ML-hybrid DFT (HSE06) predicts that V_S in Ca₃SnS₄ in Pm3̄m, No. 221 (remark: further charges may be stable) has a charge-state transition level (0/−1) referenced to the VBM of 0.92 eV. ML-r2SCAN+rVV10 with HSE06 band edges predicts that Fᵢ in BaP₂F₁₂ in P1̄, No. 2 (remark: further charges may be stable) has a charge-state transition level (0/−1) referenced to the VBM of 3.57 eV.